Q: What does ML-r2SCAN+rVV10 give for β-Li3Sb(111)/hexagonal La(0001) (remark: this method failed a lab check)?
A: The work of separation is 1.15 J/m².

Q: What does ML-r2SCAN+rVV10 give for P212121 BaGeO3(001) on Fm-3m LaP(100) (remark: this method failed a lab check)?
A: The work of separation is 0.67 J/m².

Q: What does ML-r2SCAN+rVV10 give for Fm-3m Na2O(111) on P-3m1 SnSe2(0001) (remark: this method failed a lab check)?
A: The work of separation is 0.44 J/m².

Q: What does ML-r2SCAN+rVV10 give for tetragonal MnIr(110)/rhombohedral GeTe(11-20) (remark: this method failed a lab check)?
A: The work of separation is 2.69 J/m².

Task: estimate the ML-r2SCAN+rVV10 result for hexagonal ZnO(0001)A/orthorhombic TcP3(100) (remark: this method failed a lab check).
Answer: work of separation 2.14 J/m²

Q: What does ML-r2SCAN+rVV10 give for Fm-3m CaS(100) on P-4m2 CdZnTe2(100) [zincblende (110)] (remark: this method failed a lab check)?
A: The work of separation is 0.30 J/m².

Task: estimate the ML-r2SCAN+rVV10 result for P-3m1 SnSe2(0001) on R-3c LaAlO3(01-12), fit 3 (remark: this method failed a lab check).
Answer: work of separation 0.49 J/m²

Q: What does ML-r2SCAN+rVV10 give for I4/mmm ZrH2(101) on Fm-3m ZrO2(110), fit 3 (remark: this method failed a lab check)?
A: The work of separation is 1.49 J/m².

Q: What does ML-r2SCAN+rVV10 give for cubic CuI(100)/cubic Ge(100) (remark: this method failed a lab check)?
A: The work of separation is 0.90 J/m².

Task: estimate the ML-r2SCAN+rVV10 result for monoclinic Ba2Bi2O5(100)/trigonal Ho2O2Se(0001) (remark: this method failed a lab check).
Answer: work of separation 0.72 J/m²

Q: What does ML-r2SCAN+rVV10 give for hcp Er(0001)/cubic InP(111)A, lattice match 2 (remark: this method failed a lab check)?
A: The work of separation is 2.82 J/m².

Task: estimate the ML-r2SCAN+rVV10 result for hexagonal SrPd5(0001)/orthorhombic Ca2SnO4(010) (remark: this method failed a lab check).
Answer: work of separation 1.91 J/m²